Estimates for ideal, clean interfaces

According to estimated r²SCAN+rVV10, the TmIn3(111)/Os(10-11) interface has an interfacial work of separation of 3.68 J/m^2.
At the estimated r²SCAN+rVV10 level, Fm-3m Cu(111) on Fm-3m K2SiF6(111) (remark: this method failed a lab check: work of separation) shows an interfacial work of separation of 0.24 J/m^2.
According to estimated r²SCAN+rVV10, the YB2(10-10)/TmIn3(110) interface has an interfacial work of separation of 2.91 J/m^2.
According to estimated r²SCAN+rVV10, the V3S(101)/Os(10-10) interface has an interfacial work of separation of 4.97 J/m^2.
According to estimated r²SCAN+rVV10, the BiTi8O7(010)/Li(110) interface has an interfacial work of separation of 1.73 J/m^2.
At the estimated r²SCAN+rVV10 level, the Ta5Si3(101)/PtCoO2(0001) interface shows an interfacial work of separation of 6.52 J/m^2.
According to estimated r²SCAN+rVV10, Fm-3m Th(100) on P213 OsSi(100) (remark: this method failed a lab check: work of separation) has an interfacial work of separation of 4.06 J/m^2.
At the estimated r²SCAN+rVV10 level, the NbIr3(100)/Ni(111) interface shows an interfacial work of separation of 5.34 J/m^2.
At the estimated r²SCAN+rVV10 level, the NiB(010)/TiO(201) interface shows an interfacial work of separation of 2.59 J/m^2.
According to estimated r²SCAN+rVV10, the Hf5Si3(0001)/Ca(100) interface has an interfacial work of separation of 2 J/m^2.
According to estimated r²SCAN+rVV10, the Mo(100)/GeSb2Te4(0001) interface (remark: this method failed a lab check: work of separation) has an interfacial work of separation of 2.48 J/m^2.
According to estimated r²SCAN+rVV10, Pm-3m NbRh3(100) on Pm-3m LaZn(110) has an interfacial work of separation of 3.82 J/m^2.
According to estimated r²SCAN+rVV10, the VB(111)/FeAs2(010) interface (remark: this method failed a lab check: work of separation) has an interfacial work of separation of 2.39 J/m^2.
According to estimated r²SCAN+rVV10, the Nb2AlC(0001)/ScB2(10-11) interface has an interfacial work of separation of 4.11 J/m^2.
At the estimated r²SCAN+rVV10 level, the Mo3B2(100)/FeNi3(100) interface shows an interfacial work of separation of 4.89 J/m^2.
According to estimated r²SCAN+rVV10, Cmce Ga(111) on P63/mmc Ru(10-11) has an interfacial work of separation of 4.03 J/m^2.
At the estimated r²SCAN+rVV10 level, the LaCuOS(102)/CuInSe2(110) interface shows an interfacial work of separation of 0.82 J/m^2.
According to estimated r²SCAN+rVV10, the hexagonal La(0001)/ZrRh3(111) interface has an interfacial work of separation of 3.64 J/m^2.
According to estimated r²SCAN+rVV10, Pm-3m TaIr3(100) on P4/nmm BaHCl(101) (remark: this method failed a lab check: work of separation) has an interfacial work of separation of 1.45 J/m^2.
According to estimated r²SCAN+rVV10, Zr(0001) on top of molybdenum disilicide-structured MoSi2(001) (remark: this method has passed no lab check, and failed one on pairs that react) has an interfacial work of separation of 4.22 J/m^2.
At the estimated r²SCAN+rVV10 level, the LiGa(100)/Nb3Te(110) interface shows an interfacial work of separation of 3.32 J/m^2.
At the estimated r²SCAN+rVV10 level, the Rb2PbCl6(110)/AlAs(110) interface shows an interfacial work of separation of 1.11 J/m^2.
At the estimated r²SCAN+rVV10 level, the PdGa(100)/W2C(111) interface shows an interfacial work of separation of 3.39 J/m^2.
At the estimated r²SCAN+rVV10 level, Cmce P(010) on F-43m InSb(110) shows an interfacial work of separation of 0.23 J/m^2.